{"formula": "ZnCaOSe", "sg": "Cmc2_1", "case": "(130)-oriented surface", "xc": "ML-r2SCAN", "VBM depth below vacuum [eV]": 5.03}